Estimates for ideal, clean interfaces

Within ML-r2SCAN+rVV10, InP(110) deposited on AlWO4(20-1) is found to have an interfacial work of separation of 0.56 J m⁻².
Al(111) bonded to Ta-terminated Ta2N(10−11) was studied in ML-r2SCAN+rVV10 (remark: this method has passed no lab check, and failed one on pairs that react), where its interfacial work of separation equals 3.63 J m⁻².
Within ML-r2SCAN+rVV10, Pd(001) on KTaO3(110) (cubic perovskite structure) (remark: this method failed a lab check: a work of adhesion's change between two substrates) is found to have an interfacial work of separation of 1.05 J m⁻².
Within ML-r2SCAN+rVV10, TiSi2(111) (Fddd) deposited on Ni3Si(110) is found to have an interfacial work of separation of 4.48 J m⁻².
tetragonal HfO2(001) deposited on orthorhombic BaTiO3(100) was studied in ML-r2SCAN+rVV10, where its interfacial work of separation equals 1.66 J m⁻².
Au(100) deposited on CoB(110) was studied in ML-r2SCAN+rVV10, where its interfacial work of separation equals 2.94 J m⁻².
Within ML-r2SCAN+rVV10, Fd-3m Bi2Ru2O7(111) on Cmc21 Ag2GeS3(100) (remark: this method failed a lab check: work of separation) is found to have an interfacial work of separation of 0.69 J m⁻².
Within ML-r2SCAN+rVV10, Gd2BiO2(101) deposited on Pd4S(100) is found to have an interfacial work of separation of 2.01 J m⁻².
Ti3Al(10-10) deposited on InAs(110) was studied in ML-r2SCAN+rVV10 (remark: this method failed a lab check: work of separation), where its interfacial work of separation equals 2.34 J m⁻².
LiGa(111) deposited on NiSb2(010) was studied in ML-r2SCAN+rVV10, where its interfacial work of separation equals 1.42 J m⁻².
Within ML-r2SCAN+rVV10, PtGeSe(010) deposited on ScNiSb(100) is found to have an interfacial work of separation of 1.91 J m⁻².
Zr5Al3C(10-10) deposited on Ba3V2O8(01-12) was studied in ML-r2SCAN+rVV10 (remark: this method failed a lab check: work of separation), where its interfacial work of separation equals 0.96 J m⁻².
Within ML-r2SCAN+rVV10, HoAs(100) deposited on Zr3O(0001) is found to have an interfacial work of separation of 2.56 J m⁻².
Within ML-r2SCAN+rVV10, Pnma LaYO3(100) on R-3c RhF3(10-14) is found to have an interfacial work of separation of 2.81 J m⁻².
Within ML-r2SCAN+rVV10, fcc Co(110) deposited on SrY2O4(100) (remark: this method failed a lab check: work of separation) is found to have an interfacial work of separation of 1.09 J m⁻².
Within ML-r2SCAN+rVV10, R-3m PtCoO2(0001) on I4/mmm Hf3Te2(001) is found to have an interfacial work of separation of 2.31 J m⁻².